Surrogate-model predictions for known or invented materials.

crystal & symmetry & theory & predicted bandgap energy [eV] \\
\hline
Ag₂MgS₄Sn & P4̄2m, tetragonal & ML-HSE06 & 1.6 \\